Task: estimate the ML-r2SCAN with HSE06 band edges result for hydrogen at an interstitial site in magnesium zirconate (space group C2/c, monoclinic) (in the growth that favours it most) (remark: further charges may be stable).
Answer: formation energy with the Fermi level at midgap 0.72 eV